Rough figures, taken from calculations and perturbed at random

- gallium mononitride, Li substitutional on Ga next to a Fe substitutional on Ga: approximate HSE06 (+/0) donor level above the valence band -0.17 eV
- α-quartz silicon(IV) oxide, Hf substitutional on Si next to a C substitutional on O: approximate HSE06 (remark: C_O–Hf_Si(+3) has rearranged away from the named sites; C_O–Hf_Si(+3) may not be converged; C_O–Hf_Si(+2) may not be converged; the host may rearrange around C_O–Hf_Si(+2); the host may rearrange around C_O–Hf_Si(+3)) (3+/2+) triple donor level above the valence band 0.86 eV
- polar orthorhombic hafnium(IV) oxide [Pca21], Y substitutional on Hf next to a C substitutional on O: approximate HSE06 (+/0) donor level above the valence band 3.25 eV
- rhombohedral lanthanum aluminium oxide [R-3c], Sr substitutional on La next to a Ca substitutional on La: approximate HSE06 (-/2-) double acceptor level above the valence band 0.41 eV
- aluminium nitride, interstitial N next to a Ge substitutional on Al: approximate HSE06 (2+/+) double donor level above the valence band 1.16 eV
- corundum (aluminum(III) oxide), H interstitial defect next to a Cl substitutional on O: approximate HSE06 (remark: at or just beyond a band edge in HSE06) (0/2-) transition level above the valence band 8.49 eV